{"compound": "Cd2MgRh2", "space_group": "Pn-3", "method": "ML-r2SCAN", "formation energy [eV per atom]": -0.26}